Properties predicted by machine learning for real and hypothetical materials (not first-principles results):

Within ML-HSE06 + SOC, Ge/Al0.125Ga0.875As0.875P0.125, (001) orientation, at the in-plane lattice constant of GaAs (remark: this method failed a lab check) is found to have a VBM of Ge relative to Al0.125Ga0.875As0.875P0.125 of 0.7 eV. Within ML-HSE06 + SOC, In0.1875Al0.4375Ga0.375As/InGaAs (37.5% In), (001) orientation, at the in-plane lattice constant of In0.3125Ga0.6875As (remark: this method failed a lab check) is found to have a VBM of In0.1875Al0.4375Ga0.375As relative to In0.375Ga0.625As of -0.2 eV. SiGe (93.75% Ge)/SiSn (9.375% Sn), (110) orientation, at the in-plane lattice constant of ZnTe was studied in ML-HSE06 + SOC (remark: this method failed a lab check), where its VBM of Si0.0625Ge0.9375 relative to Si0.90625Sn0.09375 equals 0.3 eV. InGaAs (25% In)/AlGaAs (25% Al), (001) orientation, at the in-plane lattice constant of InP was studied in ML-HSE06 + SOC (remark: this method failed a lab check), where its VBM of In0.25Ga0.75As relative to Al0.25Ga0.75As equals 0.1 eV. Within ML-HSE06 + SOC, AlAsSb (12.5% Sb)/InAlSb (75% In), (001) orientation, at the in-plane lattice constant of InP (remark: this method failed a lab check) is found to have a VBM of AlAs0.875Sb0.125 relative to In0.75Al0.25Sb of -1.2 eV. CdMgS (87.5% Cd)/GaSb, (001) orientation, at the in-plane lattice constant of GaAs0.125Sb0.875 was studied in ML-HSE06 + SOC (remark: this method failed a lab check), where its VBM of Cd0.875Mg0.125S relative to GaSb equals -1.9 eV. AlGaP (62.5% Al)/AlGaP (37.5% Al), (110) orientation, at the in-plane lattice constant of AlAs0.25P0.75 was studied in ML-HSE06 + SOC (remark: this method failed a lab check), where its VBM of Al0.625Ga0.375P relative to Al0.375Ga0.625P equals -0.2 eV. InAlP (62.5% In)/In0.375Al0.5Ga0.125As, (001) orientation, at the in-plane lattice constant of GaAs was studied in ML-HSE06 + SOC (remark: this method failed a lab check), where its VBM of In0.625Al0.375P relative to In0.375Al0.5Ga0.125As equals -0.5 eV. AlGaSb (68.75% Al)/AlGaSb (12.5% Al), (001) orientation, at the in-plane lattice constant of InAs was studied in ML-HSE06 + SOC (remark: this method failed a lab check), where its VBM of Al0.6875Ga0.3125Sb relative to Al0.125Ga0.875Sb equals -0.2 eV. ZnSe/Zn0.1875Mg0.8125Se on MgSe(001) was studied in ML-HSE06 + SOC (remark: this method failed a lab check), where its VBM of ZnSe relative to Zn0.1875Mg0.8125Se equals 0.8 eV. In0.3125Ga0.6875As0.75P0.25/AlAsP (18.75% P), (001) orientation, at the in-plane lattice constant of GaAs was studied in ML-HSE06 + SOC (remark: this method failed a lab check), where its VBM of In0.3125Ga0.6875As0.75P0.25 relative to AlAs0.8125P0.1875 equals 0.6 eV. Within ML-HSE06 + SOC, AlGaN (81.25% Al)/In0.125Al0.75Ga0.125N, (0001) orientation, at the in-plane lattice constant of GaN (remark: this method failed a lab check) is found to have a VBM of Al0.8125Ga0.1875N relative to In0.125Al0.75Ga0.125N of -0.1 eV. In0.25Ga0.75As0.6875Sb0.3125/GaAsSb (12.5% Sb), (001) orientation, at the in-plane lattice constant of In0.75Al0.25P was studied in ML-HSE06 + SOC (remark: this method failed a lab check), where its VBM of In0.25Ga0.75As0.6875Sb0.3125 relative to GaAs0.875Sb0.125 equals 0.2 eV. AlP/AlGaAs (75% Al), (001) orientation, at the in-plane lattice constant of GaAs0.8125Sb0.1875 was studied in ML-HSE06 + SOC (remark: this method failed a lab check), where its VBM of AlP relative to Al0.75Ga0.25As equals -0.4 eV. In0.25Al0.125Ga0.625As/Hg0.25Mg0.75Se on Zn0.625Cd0.375Se(001) was studied in ML-HSE06 + SOC (remark: this method failed a lab check), where its VBM of In0.25Al0.125Ga0.625As relative to Hg0.25Mg0.75Se equals 1.1 eV. InAsP (18.75% P)/InAs, (001) orientation, at the in-plane lattice constant of InP was studied in ML-HSE06 + SOC (remark: this method failed a lab check), where its VBM of InAs0.8125P0.1875 relative to InAs equals -0.1 eV.